Wherever a method is named below, the value is a machine-learned estimate of what it would give, not a calculation or measurement. Some random noise has been added.

Evaluating the binding energy (cost of moving the two defects far apart, all species neutral) for 1L tungsten diselenide containing Bi occupying one Se site and an added Ti atom on top of the layer as nearest neighbours with estimated HSE06 gives 0.9 eV.
For Pd_i-Na_i in zinc blende Si0.5Ge0.5 (ordered alloy phase), estimated HSE06 gives the E_bind (> 0 is attractive) for neutral pair from neutral constituents as about 1.1 eV.
Next is the gold(001)/Fe2P-structured palladium silicide (112̄1) junction incorporating 2.8e14 atoms/cm² of H (remark: not checked against measurements), where estimated r2SCAN puts the separation energy per unit area (after relaxation, impurity kept on the side that minimizes the energy) at 1.4 J m-2.
At the estimated r2SCAN level, the interface segregation energy for Na at an interstitial site at the interface that silicon(110) forms with Nb₃Rh (remark: an idealized interface) is -1.0 eV.
Modelling interstitial Au next to interstitial Mn in Si2N2O (Cmc21) with estimated HSE06, one finds that the binding energy (neutral pair from neutral constituents, energy cost of separating the pair) is 2.9 eV.
We report the estimated r2SCAN relaxed adhesion energy (work per area to split the interface, minimized over which surface keeps the impurity) for cadmium(0001) bonded to alumina(100) (β-gallia type) with a sheet density of 1.1e15 C atoms per cm² in between (remark: not checked against measurements) as 0.06 J m-2.
Turning to substitutional In on the Si site at the plane of contact between scandium diboride and silicon(100) (remark: an idealized interface), the estimated r2SCAN dopant segregation energy (best interface site relative to the semiconductor interior, negative if the interface is preferred) amounts to -1.0 eV.
[estimated r2SCAN] The interfacial segregation energy (energy at the preferred interface site, taking the semiconductor interior as zero) for the B_Si substitutional defect at the silicon(111) face beneath a layer of Hf₅Ge₃ (remark: an idealized interface) is about -0.9 eV.
Estimated r2SCAN puts the relaxed separation work for a film of ruthenium aluminide (110) on rhombohedral MoB2-structured molybdenum diboride (101̄4) with a sheet density of 4.3e14 S atoms per cm² at the interface (remark: not checked against measurements) at 1.22 J m-2.
For a system consisting of tin(100) in contact with tantalum nitride (101̄1) (ε-TaN type) across an interface containing 8.1 C atoms per square nanometre (remark: this method has passed no lab check, and failed one on pairs that react), the estimated r2SCAN+rVV10 impurity-modified work of separation is 0.3 J m-2.
The estimated HSE06 data give the E_bind (positive if bound) for neutral pair from neutral constituents for the (Feᵢ–Ptᵢ) defect complex in diamond cubic silicon as 1.3 eV.
Estimated HSE06 | the (Sb(Si)–C(i)) defect complex in Si-I | binding energy (positive if bound) for neutral defects | about 0.9 eV
For the N_Si substitutional defect at the buried interface of Ta₂Ni (relaxed from COD 1524530)-covered silicon(100) (remark: an idealized interface), estimated r2SCAN gives the segregation energy (best interface site versus semiconductor bulk, negative values favour pile-up) as -3.1 eV.
